Machine-learning estimates:

Na3LiMn4Au4O16 [#2] / ML-r2SCAN+U / formation energy from the elements -1.33 eV atom⁻¹
NbZnInSe2S [#194] / ML-HSE06 / predicted band-gap energy 0.10 eV
Nb12RhSn3 [Pmmm] / ML-r2SCAN / predicted band-gap energy 0.00 eV
CsLiMoO4 [F-43m], (100) surface / ML-r2SCAN / E_vac − E_VBM 6.68 eV